compound  space group  method  electron polaron mass [m_e]
La3BiCu2O8  #38  ML-r2SCAN  2.0